Surrogate-model predictions for possibly hypothetical materials (not calculations).

ML-r2SCAN, of the electrons alone, at long wavelengths run on LaSc₂N₃ (Cmc2₁) finished: birefringence = 0.083
ML-r2SCAN and r2SCAN+rVV10 run on Mg₂In₂Te₂Se₃ (P-3m1) finished: birefringence = 0.153
ML-r2SCAN and r2SCAN+rVV10 run on CsLaSiS4 (P212121) finished: birefringence = 0.191
ML-r2SCAN+U and HSE06 run on LaMnSeO₆ (P3m1) finished: birefringence = 0.140
ML-HSE06 run on CaSnVO(PO4)2 (Pnma) finished: birefringence = 0.066
ML-HSE06 run on SrGa₂Se₂S₂ (Cccm) finished: birefringence = 0.315
ML-r2SCAN run on Ag₄ZnSi₂S₇ (Cc) finished: birefringence = 0.096
ML-HSE06 run on MnSc₂SnO₆ (R3) finished: birefringence = 0.054